Estimated by a model fitted to DFT

We ran estimated r2SCAN+rVV10 on Ta(100) [Im3̄m] on NbP(103) [I4₁md] and found that its W_sep is 4.1 J/m^2.

When Ag₃Sn(100) [Pmmn] on ZnGeP₂(110) [I4̄2d] is calculated with estimated r2SCAN+rVV10 (remark: this method failed a lab check: work of separation), the W_sep is 1.19 J/m^2.

We ran estimated r2SCAN+rVV10 on Cu(001) in contact with rutile-structured ZnF₂(100) (remark: this method has passed no lab check, and failed one on pairs that react) and found that its W_sep is 0.57 J/m^2.

When Ti₃B₄(001) [Immm] on IrGe₄(101̄0) [P3₁21] is calculated with estimated r2SCAN+rVV10, the W_sep is 2.93 J/m^2.

When LaSF(001) [P4/nmm] on Ca₄As₂O(001) [I4/mmm] is calculated with estimated r2SCAN+rVV10, the W_sep is 0.49 J/m^2.

We ran estimated r2SCAN+rVV10 on LaCu₂(0001) [P6/mmm] on NdCd(111) [Pm3̄m] and found that its W_sep is 2.39 J/m^2.

When Pm-3m TmIn3(111) on I-4 Zr3Te(101) is calculated with estimated r2SCAN+rVV10, the W_sep is 2.12 J/m^2.

When Lu(0001) [P6₃/mmc] on AgAlTe₂(110) [I4̄2d] is calculated with estimated r2SCAN+rVV10 (remark: this method failed a lab check: work of separation), the W_sep is 1.96 J/m^2.

When Ni(111) in contact with fluorite-structured SrF₂(110) is calculated with estimated r2SCAN+rVV10 (remark: this method failed a lab check: a work of adhesion's change between two substrates), the W_sep is 0.53 J/m^2.

We ran estimated r2SCAN+rVV10 on Ni(111) in contact with B-terminated aluminium diboride-structured ScB₂(112̄1) (remark: this method has passed no lab check, and failed one on pairs that react) and found that its W_sep is 4.97 J/m^2.

We ran estimated r2SCAN+rVV10 on Cd(0001) in contact with rock salt-structured TiC(110) (remark: this method has passed no lab check, and failed one on pairs that react) and found that its W_sep is 2.13 J/m^2.

When Ni₃Se₂(101̄1) [R32] on SiGe(110) [F4̄3m] is calculated with estimated r2SCAN+rVV10 (remark: this method failed a lab check: work of separation), the W_sep is 1.37 J/m^2.

We ran estimated r2SCAN+rVV10 on ScVO₄(100) [I4₁/amd] on CdS(101̄0) [P6₃mc] and found that its W_sep is 0.35 J/m^2.

We ran estimated r2SCAN+rVV10 on Li₂Te(111) [Fm3̄m] on YOF(0001) [R3̄m] and found that its W_sep is 0.37 J/m^2.

We ran estimated r2SCAN+rVV10 on Hf₃Te₂(001) [I4/mmm] on NbAs(001) [I4₁md] and found that its W_sep is 1.82 J/m^2.

When P63/mmc Nb2GaC(0001) on Cmcm BaPd(010) is calculated with estimated r2SCAN+rVV10, the W_sep is 2.03 J/m^2.

When SrNb₄O₆(001) [P4/mmm] on Ta₂B(211) [I4/mcm] is calculated with estimated r2SCAN+rVV10, the W_sep is 2.09 J/m^2.

We ran estimated r2SCAN+rVV10 on ThTe(111) [Pm3̄m] on ZnS(110) [F4̄3m] (remark: this method failed a lab check: work of separation) and found that its W_sep is 1.49 J/m^2.

When Nb₂GaC(0001) [P6₃/mmc] on ThN(111) [Fm3̄m] is calculated with estimated r2SCAN+rVV10, the W_sep is 3.59 J/m^2.

When YZn(100) [Pm3̄m] on FePt(101) [P4/mmm] is calculated with estimated r2SCAN+rVV10, the W_sep is 3.48 J/m^2.

We ran estimated r2SCAN+rVV10 on Ti₂C(111) [Fd3̄m] on W(111) [Pm3̄n] and found that its W_sep is 5.2 J/m^2.

We ran estimated r2SCAN+rVV10 on Rh(100) [Fm3̄m] on YIr₂(111) [Fd3̄m] and found that its W_sep is 4.58 J/m^2.

We ran estimated r2SCAN+rVV10 on TaP(001) [I4₁md] on PdTe(101̄0) [P6₃/mmc] and found that its W_sep is 3.24 J/m^2.

When TaN(100) [Fm3̄m] on PdHg(101) [P4/mmm] is calculated with estimated r2SCAN+rVV10, the W_sep is 2.06 J/m^2.